Estimates for ideal, clean interfaces

When C2/m Pt3Si(110) on Pm-3m LaMg(110) is calculated with ML-estimated r2SCAN+rVV10, the ideal work of separation is 3.79 J/m². When P4/mbm YB4(100) on Im-3m Na(100) is calculated with ML-estimated r2SCAN+rVV10, the ideal work of separation is 1.16 J/m². We ran ML-estimated r2SCAN+rVV10 on Pb2OClF(010) on an Al5C3N(0001) substrate and found that its ideal work of separation is 0.32 J/m². When TiO(201) on a ScPd3(110) substrate is calculated with ML-estimated r2SCAN+rVV10, the ideal work of separation is 2.78 J/m². We ran ML-estimated r2SCAN+rVV10 on SrGa4(101) on a Na(100) substrate and found that its ideal work of separation is 1.29 J/m². We ran ML-estimated r2SCAN+rVV10 on ZnSiN2(100) on an orthorhombic BiVO4(001) substrate and found that its ideal work of separation is 2.2 J/m². We ran ML-estimated r2SCAN+rVV10 on AuZn(111) on a TiC(100) substrate and found that its ideal work of separation is 2.02 J/m². When P4/mbm Hf3Ge2(100) on P21/c TaON(100) is calculated with ML-estimated r2SCAN+rVV10 (remark: this method failed a lab check: work of separation), the ideal work of separation is 2.68 J/m². When I41md NbP(001) on P-4m2 Si3Ge(210) [diamond structure (310)] is calculated with ML-estimated r2SCAN+rVV10 (remark: this method failed a lab check: work of separation), the ideal work of separation is 3.36 J/m². We ran ML-estimated r2SCAN+rVV10 on Fm-3m Ca(111) on P4/nmm LaCuOS(001) (remark: this method failed a lab check: work of separation) and found that its ideal work of separation is 1.99 J/m². We ran ML-estimated r2SCAN+rVV10 on Al2O3(01−12) (corundum type) covered by Rh(001) (remark: this method failed a lab check: a work of adhesion's change between two substrates) and found that its ideal work of separation is 1.8 J/m². We ran ML-estimated r2SCAN+rVV10 on Ru(10-11) on an AlGaN2(010) [wurtzite (10-10)] substrate (remark: this method failed a lab check: work of separation) and found that its ideal work of separation is 2.96 J/m².